Estimates for ideal, clean interfaces

According to surrogate r2SCAN+rVV10, Sc(0001) on RuB2(210) (ruthenium diboride structure) (remark: this method has passed no lab check, and failed one on pairs that react) has a W_sep of 4.38 J/m2.
At the surrogate r2SCAN+rVV10 level, Pm-3m YZn(111) on R-3m RbLaS2(0001) (remark: this method failed a lab check: work of separation) shows a W_sep of 0.25 J/m2.
According to surrogate r2SCAN+rVV10, Pd7Se2(001) covered by TaAs(001) has a W_sep of 3.94 J/m2.
According to surrogate r2SCAN+rVV10, NiGe(001) covered by TiGa3(112) has a W_sep of 2.4 J/m2.
According to surrogate r2SCAN+rVV10, TiAl(101) in contact with LaScO3(100) (remark: this method failed a lab check: a work of adhesion's change between two substrates) has a W_sep of 1.78 J/m2.
At the surrogate r2SCAN+rVV10 level, MoP(10-10) covered by Ti2AlC(0001) shows a W_sep of 4.7 J/m2.
At the surrogate r2SCAN+rVV10 level, SrMg2As2(0001) covered by PbS(110) shows a W_sep of 0.79 J/m2.
According to surrogate r2SCAN+rVV10, GeSe(100) covered by Hf3Si2(100) (remark: this method failed a lab check: work of separation) has a W_sep of 2.49 J/m2.
According to surrogate r2SCAN+rVV10, SrCaSi(100) covered by BaMg2Sb2(10-11) has a W_sep of 0.97 J/m2.
According to surrogate r2SCAN+rVV10, NaNO3(0001) covered by YCo5(0001) (remark: this method failed a lab check: work of separation) has a W_sep of 1.87 J/m2.
According to surrogate r2SCAN+rVV10, P4/mmm FePd(001) on P3121 BaZnO2(10-12) (remark: this method failed a lab check: work of separation) has a W_sep of 2 J/m2.
At the surrogate r2SCAN+rVV10 level, hexagonal CdS(0001)A covered by Ru(0001) (remark: this method failed a lab check: work of separation) shows a W_sep of 2.22 J/m2.
According to surrogate r2SCAN+rVV10, Tl(0001) covered by BaAg5(10-10) has a W_sep of 1.19 J/m2.
According to surrogate r2SCAN+rVV10, NdB3O6(10-1) covered by La3TaO7(100) has a W_sep of 1.04 J/m2.
According to surrogate r2SCAN+rVV10, La2Hf2O7(110) covered by rhombohedral LaAlO3(11-20) has a W_sep of 0.88 J/m2.
At the surrogate r2SCAN+rVV10 level, Bi2GeTe4(0001) covered by TiIr3(100) (remark: this method failed a lab check: work of separation) shows a W_sep of 2.01 J/m2.
At the surrogate r2SCAN+rVV10 level, ScNbO4(11-1) covered by VNi3(001) (remark: this method failed a lab check: work of separation) shows a W_sep of 2.26 J/m2.
According to surrogate r2SCAN+rVV10, Pm-3m MgPd(100) on P4/nmm BaHBr(001) (remark: this method failed a lab check: work of separation) has a W_sep of 0.72 J/m2.
According to surrogate r2SCAN+rVV10, TiO2(101) (I41/amd) covered by Ge2Sb2Te5(0001) has a W_sep of 0.27 J/m2.
According to surrogate r2SCAN+rVV10, SnF4(001) covered by AlNbO4(20-1) has a W_sep of 0.22 J/m2.
According to surrogate r2SCAN+rVV10, Ta(110) on Na2O(111) (antifluorite structure) (remark: this method failed a lab check: a work of adhesion's change between two substrates) has a W_sep of 0.47 J/m2.
At the surrogate r2SCAN+rVV10 level, Na(111) covered by In(101) shows a W_sep of 0.99 J/m2.
According to surrogate r2SCAN+rVV10, FeNi(001) covered by PtCoO2(0001) has a W_sep of 6.48 J/m2.
At the surrogate r2SCAN+rVV10 level, Pnma BaCl2(001) on C2/c PrNbO4(22-1) shows a W_sep of 0.8 J/m2.